Rough figures, taken from calculations and perturbed at random

Within approximate HSE06, N replacing an O atom beside substitutional C on the O sublattice in alpha-Al2O3 (R-3c) is found to have a binding energy associated with C_O(0) + N_O(0) → C_O–N_O(0) of 2.04 eV.
Within approximate HSE06, the Y_Al-V_N complex in wurtzite AlN (P63mc) is found to have a binding energy of the complex formed via Y_Al(0) + v_N(-1) → Y_Al–v_N(-1) of 1.35 eV.
Within approximate HSE06, sulfur in place of one oxygen atom paired with interstitial copper in monoclinic HfO2 (remark: a level of S_O–Cu_i may be missing) is found to have a binding energy for S_O(0) + Cu_i(-1) → S_O–Cu_i(-1) of 1.26 eV.
A single As atom replacing Si and the Cl interstitial side by side in diamond cubic Si was studied in approximate HSE06, where its complex binding energy with E_F at mid-gap equals -0.13 eV.
One Si atom in place of a host Zn atom paired with the Na-on-Zn substitution at nearest-neighbour distance in wurtzite ZnO was studied in approximate HSE06 (remark: a level of Na_Zn may be missing), where its pair binding energy for a Fermi level at the valence band's top equals 1.22 eV.
Within approximate HSE06, substitutional Li on the Zn site next to a vacancy on the O sublattice in InGaZnO4 (P2/m) (an ordered alloy) is found to have a binding energy (positive if they attract) (Li_Zn(-1) + v_O(+2) → Li_Zn–v_O(+1)) of 0.3 eV.
Sc on Zr's site next to a vacancy of O in monoclinic ZrO2 (P21/c) was studied in approximate HSE06, where its pair binding energy at total charge -1 equals 0.14 eV.
Within approximate HSE06, a nearest-neighbor pair of a hydrogen atom at an interstitial site and a hydrogen interstitial in cubic BN is found to have a stabilization energy of the pair in H_i(0) + H_i(0) → H_i–H_i(0) of 4.33 eV.
The 1NN complex of an interstitial Li atom with an empty Ge lattice site in diamond-cubic Ge (Fd-3m) was studied in approximate HSE06 (remark: the atom fills the vacancy), where its energy lowering upon pairing, v_Ge(-4) + Li_i(+1) → v_Ge–Li_i(-3) equals 1.22 eV.
Within approximate HSE06, Hf on Y's site next to N on O's site in cubic Y2O3 (Ia-3) is found to have an association energy for Hf_Y(+1) + N_O(0) → Hf_Y–N_O(+1) of 0.41 eV.
Within approximate HSE06, the V_O-V_Zr pair in Hf0.5Zr0.5O2 in hafnia's polar orthorhombic form, with Hf and Zr in alternate (001) planes (remark: v_O–v_Zr(-6) may not be converged; v_Zr can rearrange into a lower defect) is found to have a binding energy (positive if they attract) (Fermi level at the conduction band's bottom) of -0.62 eV.
A nearest-neighbor pair of fluorine on the oxygen site and a F_O substitution in anatase TiO2 was studied in approximate HSE06, where its binding energy when E_F lies at mid-gap equals -0.02 eV.
Within approximate HSE06, P replacing a C atom beside Cl replacing a C atom in 4H-SiC (remark: Cl_C–P_C(+4) may not be converged) is found to have a complex binding energy for total charge +4 of -1.39 eV.
Within approximate HSE06, Al on Ti's site next to Mg on Ti's site in tetragonal SrTiO3 (I4/mcm) (remark: sensitive to the host's soft mode; the perfect host can distort, which the reference lacks) is found to have a pair binding energy for a Fermi level at the conduction band's bottom of -0.39 eV.
The first-neighbour pair formed by Be substituting for Ga and one S atom in place of a host O atom in β-Ga2O3 was studied in approximate HSE06, where its binding energy evaluated at mid-gap equals 0.4 eV.
Within approximate HSE06, the nearest-neighbour pair of F substituting for O and the Mo-on-In substitution in bixbyite In2O3 is found to have a binding energy of the pair in charge state +2 of 0.01 eV.